ML estimates (not first-principles results)

We ran ML-r2SCAN+rVV10 with HSE06 band edges on P-6c2 BaTiSi3O9(0001) on I4/mmm Sr4As2O(110) and found that its valence-band offset (BaTiSi3O9 minus Sr4As2O) is -3.60 eV.
When ScPtSb(100) on top of ZnSiAs2(110) is calculated with ML-r2SCAN+rVV10 with HSE06 band edges, the valence-band offset (ScPtSb minus ZnSiAs2) is 0.79 eV.
We ran ML-r2SCAN+rVV10 with HSE06 band edges on RbO(011) on top of Pb3O4(100) and found that its valence-band offset (RbO minus Pb3O4) is 0.99 eV.
We ran ML-r2SCAN+rVV10 with HSE06 band edges on Cs2O(0001) on top of CuInSe2(110) and found that its valence-band offset (Cs2O minus CuInSe2) is 0.53 eV.
We ran ML-r2SCAN+rVV10 with HSE06 band edges on Pnma BiCuS2(100) on F-43m GaAs(100), fit 2 and found that its valence-band offset (BiCuS2 minus GaAs) is -0.67 eV.
When C2/m In2Ge2O7(010) on P213 FeSi(100) is calculated with ML-r2SCAN+rVV10 with HSE06 band edges, the valence-band offset (In2Ge2O7 minus FeSi) is -2.87 eV.
We ran ML-r2SCAN+rVV10 with HSE06 band edges on Ge(110) on top of CaF2(110) and found that its valence-band offset (Ge minus CaF2) is 6.14 eV.
We ran ML-r2SCAN+rVV10 with HSE06 band edges on rhombohedral Al2O3(0001) on top of LaYO3(110) and found that its valence-band offset (Al2O3 minus LaYO3) is -1.10 eV.